# Output of a DFT surrogate for possibly hypothetical materials

According to ML-r2SCAN+rVV10 with HSE06 band edges, the Ir(111)/1L PdS₂ junction (remark: this method failed a lab check) has an electron barrier of 0.75 eV.
At the ML-r²SCAN level, Na4Li2Zr3Ge3N6O6 (P-1) shows a mean electron effective mass of 0.80 m_e.
According to an ML model of the study of adsorption in HSE06+D4 (starting from r2SCAN+rVV10's structures), NiIn₃Rh₄(310) surface (P2/m) has an adsorption energy of H by HSE06+D4 of -0.83 eV.
According to ML-r2SCAN+rVV10, Co–P–Se glass (47 at.% Co, 24 at.% P and 29 at.% Se) (remark: a learned potential made the glass) has a density of 6.13 g/cm³.
According to ML-r2SCAN+rVV10, ordered Cs₀.₈₇₅Rb₀.₁₂₅TaS₃ (P2₁/m) has a formation energy of -1.37 eV/atom.
At the ML-r²SCAN level, Co₃Fr₄F₁₀(010) surface (Cmce) shows a surface energy of 0.18 J/m2.
According to ML-r2SCAN+rVV10 with HSE06 band edges, a VB₂(10-12) contact to Cu₃AsS₄(010) (remark: this method failed a lab check) has an electron barrier of 0.46 eV.
At the ML-r²SCAN level, Co₂Pt₃Ti (P-3m1) shows a predicted band gap of 0.00 eV.
According to ML-r²SCAN, the (100) surface of Zr2CoZn (Amm2) has a surface energy of 1.70 J/m2.
At the ML-HSE06 + spin-orbit coupling level, the AlSb/Ga₀.₃₇₅In₀.₆₂₅As heterojunction, coherently strained to (001)-oriented InAs₀.₅₆₂₅P₀.₄₃₇₅ (remark: this method failed a lab check) shows an electron barrier from the first layer into the second of -1.16 eV.
At the ML-r2SCAN+rVV10 with HSE06 band edges level, the SnNb₂O₆(001)/cubic CuI(110) heterojunction shows a valence offset (film less substrate) of -1.52 eV.
According to ML-r2SCAN+rVV10 with HSE06 band edges, the Ti₂CCl₂/1L PdSe₂ junction (remark: this method failed a lab check) has an electron barrier of 1.02 eV.